Estimated by a model fitted to DFT

Q: What does surrogate HSE06 give for interstitial H in the first coordination shell of a single Sb atom replacing Ga in zinc-blende GaAs (remark: shallow levels aren't counted)?
A: The +3/+1 charge-state transition energy above the VBM is 0.01 eV.

Q: What does ML-estimated HSE06 give for a complex of an extra, interstitial Cr atom and a H interstitial in diamond (C) (remark: shallow levels aren't counted)?
A: The +1/0 thermodynamic level (from VBM) is 3.45 eV.

Task: estimate the ML-HSE06 result for one C atom in place of a host Ge atom adjacent to Mn at an interstitial site in diamond-cubic Ge (remark: shallow levels aren't counted).
Answer: transition level above valence band (+1/0) 0.53 eV

Task: estimate the ML-HSE06 result for P on the Si sublattice next to Be substituting for Si in HfSiO4 (I41/amd) (remark: shallow levels aren't counted).
Answer: thermodynamic -3/-5 level above the valence band 7.05 eV

Task: estimate the surrogate HSE06 result for a single Na atom replacing Al with substitutional Li on the Al site as its nearest neighbour in w-AlN (remark: shallow levels aren't counted).
Answer: -3/-4 level relative to the VBM 3.34 eV

Task: estimate the ML-predicted HSE06 result for N on B's site next to Sb on B's site in bulk hexagonal BN (remark: shallow levels aren't counted).
Answer: -1/-2 ionization level above the VBM 5.06 eV

Task: estimate the estimated HSE06 result for a complex of Ge in place of one Si atom and a missing Si atom in silicon (remark: shallow levels aren't counted).
Answer: ε(0/-1) − E_V 0.71 eV

Task: estimate the ML-estimated HSE06 result for Mg at a Ti site next to Mn in place of one Ti atom in tetragonal SrTiO3 (remark: shallow levels aren't counted).
Answer: -1/-2 thermodynamic level (from VBM) 0.87 eV

Task: estimate the ML-HSE06 result for P substituting for O with the O_i defect as its nearest neighbour in monoclinic HfO2 (remark: shallow levels aren't counted).
Answer: transition level above valence band (+5/+3) 1.44 eV

Task: estimate the surrogate HSE06 result for a V_Hf vacancy paired with an O atom at an interstitial site in Hf0.5Zr0.5O2 in hafnia's polar orthorhombic form, with Hf and Zr in alternate (001) planes (remark: shallow levels aren't counted).
Answer: transition level above valence band (-1/-2) 1.83 eV

Q: What does ML-HSE06 give for Fe on the Al sublattice immediately neighbouring the Ni interstitial in sapphire (Al2O3) (remark: shallow levels aren't counted)?
A: The transition level above valence band (+2/+1) is 2.45 eV.

Task: estimate the ML-estimated HSE06 result for the S_O-F_i pair in beta-Ga2O3 (C2/m) (remark: shallow levels aren't counted).
Answer: E(+4/+3) − E_VBM 0.64 eV